Properties predicted by machine learning for materials that may not exist (not simulated directly):

Calculations on monoclinic Be2 Cl6 Mg1 (No. 4) with ML-DFT-r2SCAN yield a shear modulus μ of 6.6 GPa.